compound, space group, functional, ΔHf (incl. SOC) [eV atom⁻¹]
Na3S2, P4mm, ML-r²SCAN, -1.1